| compound | space group | method | mean electron mass [electron masses] |
|---|---|---|---|
| K₂NaP | R3m, #160 | ML-r2SCAN, without spin-orbit coupling, over all directions | 0.202 |
| C12H11N3O3 | I4/mmm | ML-r2SCAN+rVV10 | 5.8 |
| Sr₄Ca₂FeCo₃O₁₂ | C2/c, #15 | ML-r2SCAN+U | 20.5 |
| C₁₂H₂₂BN | P2₁, #4 | ML-r2SCAN+rVV10 | 4.6 |
| Tl₃Ag₂SnRhPbF₁₄ | P1̄, #2 | ML-DFT-r2SCAN | 1.67 |
| RbNa2PS4 | P-421c | ML-r2SCAN+rVV10 | 0.71 |
| BAl3As4 | P3 | ML-DFT-r2SCAN | 0.41 |
| Li₂CdTiO₄ | P4₁22, #91 | ML-DFT-r2SCAN | 1.92 |
| ZrTiO₃ | P2₁/m, #11 | ML-r2SCAN+U | 1.76 |
| β-K2SO4-type Cs₂ZnCl₄ | - | ML-DFT-r2SCAN | 0.44 |
| Fr₂KYCl₆ | P2₁/c, #14 | ML-r2SCAN+rVV10 | 1.67 |
| AgCoS₂ | P6₃/mmc, #194 | ML-DFT-r2SCAN | 0.46 |
| BC₂O₂F₃ | R3̄m, #166 | ML-DFT-r2SCAN | 3.2 |
| CsInGeBr₆ | P312, #149 | ML-r2SCAN+U+rVV10 | 0.94 |
| Ge₃H₅KN₄O₃S | P1̄, #2 | ML-r2SCAN+rVV10 | 0.47 |
| Tm₂GeTe₄ | C2/m, #12 | ML-r2SCAN+rVV10 | 0.33 |